Estimates, from a fitted model

Columns: ML-estimated mean atomic volume [Å^3]; ML-estimated formation enthalpy [eV/atom]
Sc2I: 25.5 -0.89
TbGdO3: 14.40 -3.82
Sn0.92Ge0.08PSe3: 25.6 -0.28
ZnYCu4: 15.00 -0.26
P21/c B2Pb4NO10: 14.65 -1.50
P-4m2 AgIn3Sb2Se2: 30.5 -0.30
La3N0.03In0.97C: 28.5 -0.51
PdCuSb2: 19.70 -0.31
KMnPdN3: 15.47 -0.13
CaTmFeCuO5: 11.44 -2.52
CsNa2P2H19C3O12: 10.12 -1.20
NaNi(SO4)F: 11.50 -1.89
SrGe2N2O2: 14.29 -1.49
CdH5O3N2Cl3: 13.83 -0.72
Au0.15Pd0.85Sn4: 23.7 -0.25
F-43m AlNiH2: 8.08 -0.22
MnHfSe3: 23.6 -1.22
Mo0.08Ru0.92Co2Sn: 13.78 -0.06
FeH4NiO13S2: 10.84 -1.24
Cs2B2Se5: 30.8 -0.73
K4F2RuN6O13: 14.94 -0.93
Eu2Pd3Pb5: 24.8 -0.57
DyGaRh: 18.78 -0.86
In2FeSe0.27S3.73: 22.3 -0.69